Compound, Functional, Minimum interfacial distance [Å]
"cubic lead telluride (100)/orthorhombic silicon disulfide (110) junction, lattice match 2", ML-r²SCAN+rVV10, 3.49